# Surrogate-model predictions

compound; symmetry; case; method; energy to exchange two nearby atoms [eV]
PtOS; P-6m2; S and O on each other's sites, charge: 0; ML-r²SCAN+rVV10; 2.39
Al2CoSc6; No. 189; paired Al-on-Sc and Sc-on-Al antisites, charge: 0; ML-r2SCAN meta-GGA; 1.19
C8H18N2NiO6; No. 4; paired Ni-on-N and N-on-Ni antisites, charge: 0; ML-r2SCAN meta-GGA; 2.92
HgCu4MgAs4; No. 129; paired Cu-on-As and As-on-Cu antisites, charge: 0; ML-r2SCAN meta-GGA; 1.01
FePt; P4/mmm; Fe and Pt on each other's sites, charge: 0; ML-r2SCAN meta-GGA; 0.93
silver aluminate; No. 122; paired Ag-on-Al and Al-on-Ag antisites, charge: 0; ML-r²SCAN+rVV10; 3.42
HfMg16B2Ir8; No. 79; paired Mg-on-Ir and Ir-on-Mg antisites, charge: 0; ML-r2SCAN meta-GGA; 1.82
CaLaAgTe4Pt2; No. 38; paired Pt-on-Ag and Ag-on-Pt antisites, charge: 0; ML-r2SCAN meta-GGA; 0.68
HfTa11C6; Pm; Hf and Ta on each other's sites, charge: 0; ML-r2SCAN meta-GGA; -0.07
SnPtY2; No. 123; paired Sn-on-Pt and Pt-on-Sn antisites, charge: 0; ML-r2SCAN meta-GGA; 0.69
Fe3RuB4; No. 6; paired Fe-on-Ru and Ru-on-Fe antisites, charge: 0; ML-r2SCAN meta-GGA; -0.10
CeTlTe2; No. 166; paired Te-on-Ce and Ce-on-Te antisites, charge: 0; ML-r2SCAN meta-GGA; 5.03